Surrogate-model predictions

[surrogate r2SCAN+rVV10] B2 TiTc (111) on cubic AlP (111)B (remark: this method failed a lab check: work of separation): work of separation = 3.85 J/m²
[surrogate r2SCAN+rVV10] monoclinic TaS3 (10-2) on AuCu3-type TmIn3 (100): work of separation = 1.52 J/m²
[surrogate r2SCAN+rVV10] interface between Os (0001) and Hf-ended aluminium diboride-type HfB2 (0001) (remark: this method has passed no lab check, and failed one on pairs that react): work of separation = 5.87 J/m²
[surrogate r2SCAN+rVV10] orthorhombic Pd2B (010) on zircon-type TaBO4 (110) (remark: this method failed a lab check: work of separation): work of separation = 0.92 J/m²
[surrogate r2SCAN+rVV10] rhombohedral Bi4Se3 (0001) on tetragonal Ti5Te4 (110): work of separation = 0.45 J/m²
[surrogate r2SCAN+rVV10] cubic BeS (110) on tetragonal ZnF2 (101): work of separation = 1.49 J/m²
[surrogate r2SCAN+rVV10] cubic AlAs (111)B on M'-GdTaO4 (010): work of separation = 0.9 J/m²
[surrogate r2SCAN+rVV10] delafossite PtCoO2 (0001) on bcc Li (110): work of separation = 5.03 J/m²
[surrogate r2SCAN+rVV10] rhombohedral As (0001) on monoclinic Y2Si2O7 (110) (remark: this method failed a lab check: work of separation): work of separation = 0.45 J/m²
[surrogate r2SCAN+rVV10] In(101) on AlF3(11−20) (rhombohedral trifluoride structure) (remark: this method failed a lab check: a work of adhesion's change between two substrates): work of separation = 0.24 J/m²
[surrogate r2SCAN+rVV10] fcc Pt (111) on fcc Rh (100): work of separation = 4.42 J/m²
[surrogate r2SCAN+rVV10] P21/m HfTe3(001) on Ibam Ba2ZnAs2(010) (remark: this method failed a lab check: work of separation): work of separation = 0.62 J/m²
[surrogate r2SCAN+rVV10] Fm-3m LaH2(110) on P42/mnm IrO2(100): work of separation = 3.7 J/m²
[surrogate r2SCAN+rVV10] interface between Al3Sc (111) and fluorite-type NiSi2 (111) (remark: this method has passed no lab check, and failed one on pairs that react): work of separation = 2.16 J/m²
[surrogate r2SCAN+rVV10] P63/m LaBr3(10-10) on R-3m BaSiF6(11-20): work of separation = 0.21 J/m²
[surrogate r2SCAN+rVV10] orthorhombic SrSn (001) on tetragonal CuAlS2 (101) (remark: this method failed a lab check: work of separation): work of separation = 1.32 J/m²
[surrogate r2SCAN+rVV10] Cmcm HfGe2(010) on Cmcm DyCl3(001) (remark: this method failed a lab check: work of separation): work of separation = 0.84 J/m²
[surrogate r2SCAN+rVV10] interface between Cd (0001) and scheelite-type BaWO4 (101) (remark: this method failed a lab check: a work of adhesion's change between two substrates): work of separation = 0.45 J/m²
[surrogate r2SCAN+rVV10] Pnnm RuSb2(010) on Fm-3m CdF2(111): work of separation = 0.57 J/m²
[surrogate r2SCAN+rVV10] cubic ScSb (100) on tetragonal Sr4As2O (001) (remark: this method failed a lab check: work of separation): work of separation = 0.62 J/m²
[surrogate r2SCAN+rVV10] hexagonal Co (10-10) on tetragonal Ba2ZrO4 (001) (remark: this method failed a lab check: work of separation): work of separation = 1.38 J/m²
[surrogate r2SCAN+rVV10] orthorhombic AgCuS (001) on cubic Li2Te (111): work of separation = 0.58 J/m²
[surrogate r2SCAN+rVV10] tetragonal Mn2Au (110) on β-PbF2 (111) (remark: this method failed a lab check: work of separation): work of separation = 0.87 J/m²
[surrogate r2SCAN+rVV10] P-3c1 Mg4Ta2O9(0001) on F-43m ZnTe(111)A: work of separation = 0.62 J/m²